Surrogate-model predictions

Crystal, Functional, Remark, Separation work [J/m2]
Pt2Si (101)/Si (110), estimated r2SCAN+rVV10, this method failed a lab check: work of separation, 2.9
Rh (110)/La2Zr2O7 (110), estimated r2SCAN+rVV10, this method failed a lab check: work of separation, 1.3